# ML estimates for materials that may not exist (not first-principles results)

ordered Ga0.5In0.5Sb in I-42d by ML-r2SCAN meta-GGA → hydrostatic d coefficient magnitude 0.00 pC/N
InGa3As2P2 in P4mm by ML-r2SCAN meta-GGA → hydrostatic d coefficient magnitude 0.22 pC/N
Fr6Ni5O15 in R32 by ML-PBEsol+U → hydrostatic d coefficient magnitude 0.02 pC/N
RhSiSe in P2_13 by ML-r2SCAN meta-GGA → hydrostatic d coefficient magnitude 0.03 pC/N